Machine-learning estimates, not calculations

FeSi-type PdGa(110) on top of tetragonal AlInP₂(100) [zincblende (110)] by ML-predicted r2SCAN+rVV10 (remark: this method failed a lab check: work of separation) → work of separation 1.6 J/m²
orthorhombic CoGe₂(111) on top of orthorhombic Sb₂S₃(100) by ML-predicted r2SCAN+rVV10 (remark: this method failed a lab check: work of separation) → work of separation 0.59 J/m²